A fitted model's guesses for possibly hypothetical materials (not simulated directly)

## Cl10 H3 In4 Tl2 (C2/c)
ML-r2SCAN+rVV10 results
first-order pressure coefficient of the electronic gap: -108 meV/GPa

## Ca2 Cl1 Co2 F7 (P2$_1$/m)
ML-r2SCAN+U results
first-order pressure coefficient of the electronic gap: -12 meV/GPa

## Y3Ag3Sb4 (I-43d)
ML-r²SCAN results
first-order pressure coefficient of the electronic gap: -2 meV/GPa

## Ca2 O1 Te1 (I-42d)
ML-r2SCAN+rVV10 results
first-order pressure coefficient of the electronic gap: 18 meV/GPa